These calculated values have been blurred a little, so none is exact

When interstitial H next to interstitial N in monoclinic HfO2 is calculated with approximate HSE06 (remark: H_i–N_i can rearrange into a lower defect; N_i can rearrange into a lower defect), the binding energy (positive if they attract) (H_i(+1) + N_i(+2) → H_i–N_i(+3)) is 0.32 eV.